Calculated results with some random noise added

{"compound": "hafnium(IV) silicate (HfSiO₄)", "space_group": "I4₁/amd, no. 141", "system": "vacancy on the O sublattice paired with an interstitial H atom", "method": "approximate HSE06 hybrid DFT", "pairing energy for V_O[2+] + Hᵢ[+] ⇌ (V_O-Hᵢ)[3+] (isolated defects minus complex) [eV]": -0.33}
{"compound": "diamond cubic Si", "space_group": "Fd-3m", "system": "vacancy of Si next to a vacancy of Si", "method": "approximate HSE06 hybrid DFT", "pairing energy for neutral pair from neutral constituents (isolated defects minus complex) [eV]": 1.99}
{"compound": "gallium monoarsenide (GaAs)", "system": "substitutional B on the Ga site paired with substitutional O on the As site", "method": "approximate HSE06 hybrid DFT", "remark": "B_Ga–O_As(-3) has rearranged away from the named sites; the host may rearrange around O_As(-1)", "pairing energy for B_Ga[0] + O_As[−] + 2 e⁻ ⇌ (B_Ga-O_As)[3−] (isolated defects minus complex) [eV]": 0.73}
{"compound": "low quartz (silicon(IV) oxide)", "system": "substitutional As on the Si site paired with substitutional B on the Si site", "method": "approximate HSE06 hybrid DFT", "remark": "the host may rearrange around As_Si–B_Si(-2)", "(0/2−) thermodynamic transition level above the valence band edge [eV]": 5.59}
{"compound": "4H-carborundum", "space_group": "P6₃mc, no. 186", "system": "substitutional F on the C site paired with substitutional Sc on the Si site", "method": "approximate HSE06 hybrid DFT", "pairing energy for Fermi level at the conduction band minimum (isolated defects minus complex) [eV]": 2.11}
{"compound": "baddeleyite-type hafnium dioxide", "system": "oxygen divacancy", "method": "approximate HSE06 hybrid DFT", "(2+/+) thermodynamic transition level below the conduction band edge [eV]": 1.75}
{"compound": "m-zirconium oxide", "system": "substitutional Ge on the Zr site paired with substitutional Y on the Zr site", "method": "approximate HSE06 hybrid DFT", "(0/−) thermodynamic transition level above the valence band edge [eV]": 0.93}
{"compound": "ordered Hf₀.₅Zr₀.₅O₂", "space_group": "Pc, no. 7", "system": "substitutional Al on the Hf site paired with substitutional La on the Hf site, an ordered alloy", "method": "approximate HSE06 hybrid DFT", "pairing energy for Al_Hf[−] + La_Hf[−] ⇌ (Al_Hf-La_Hf)[2−] (isolated defects minus complex) [eV]": 0.63}
{"compound": "gallium mononitride (GaN)", "system": "interstitial Ag diffusion, 1+ charge state", "method": "approximate r2SCAN meta-GGA", "migration energy in the (0 0 1) plane [eV]": 0.45}
{"compound": "θ-aluminium oxide", "system": "substitutional N on the O site paired with substitutional N on the O site", "method": "approximate HSE06 hybrid DFT", "pairing energy for N_O[+] + N_O[2+] ⇌ (N_O-N_O)[3+] (isolated defects minus complex) [eV]": 3.19}
{"compound": "aluminium nitride (AlN)", "system": "substitutional Be on the Al site paired with substitutional Zn on the Al site", "method": "approximate HSE06 hybrid DFT", "(+/0) thermodynamic transition level above the valence band edge [eV]": 0.31}
{"compound": "alpha-quartz GeO2", "space_group": "P3121", "system": "vacancy of O next to a vacancy of O", "method": "approximate HSE06 hybrid DFT", "remark": "at or just beyond a band edge in HSE06", "(−/2−) thermodynamic transition level above the valence band edge [eV]": 4.97}
{"compound": "InGaZnO4", "space_group": "P2/m", "system": "Al on Ga's site next to Al on Zn's site, an ordered alloy", "method": "approximate HSE06 hybrid DFT", "pairing energy for neutral pair from neutral constituents (isolated defects minus complex) [eV]": -0.1}
{"compound": "zinc-blende boron nitride", "space_group": "F4̄3m, no. 216", "system": "vacancy-mediated Be diffusion on the B sublattice, 4- charge state", "method": "approximate r2SCAN meta-GGA", "remark": "The guest and the vacancy have formal charges of one sign, so they may repel, and be kept together only by the definition", "3D migration barrier [eV]": 3.55}
{"compound": "monoclinic gallia", "system": "substitutional Ti on the Ga site", "method": "approximate HSE06 hybrid DFT", "(+/0) thermodynamic transition level above the valence band edge [eV]": 3.48}
{"compound": "c-indium sesquioxide", "system": "indium–oxygen divacancy", "method": "approximate HSE06 hybrid DFT", "remark": "the host may rearrange around v_In–v_O(+2)", "pairing energy for V_In[0] + V_O[2+] ⇌ (V_In-V_O)[2+] (isolated defects minus complex) [eV]": 1.12}